# Estimates from a network trained on simulations for possibly hypothetical materials (not calculations)

1. triclinic MgB4O6F2 [P-1]: ML-DFT-r2SCAN electron polaron binding 216 meV